Machine-learning estimates, not calculations

With surrogate r2SCAN+rVV10, we obtain for polar orthorhombic ZrO₂(100) on top of RbI(110) a work of separation of 0.4 J m-2.
Calculations on RuP₂(001) on top of La₂GeI₂(0001) with surrogate r2SCAN+rVV10 yield a work of separation of 0.5 J m-2.
Calculations on Ti₆O(0001) on top of Cr₂AlC(0001) with surrogate r2SCAN+rVV10 yield a work of separation of 5.8 J m-2.
Calculations on Pnma Pt3Ge2(100) on C2/c GdNbO4(010) with surrogate r2SCAN+rVV10 (remark: this method failed a lab check: work of separation) yield a work of separation of 0.9 J m-2.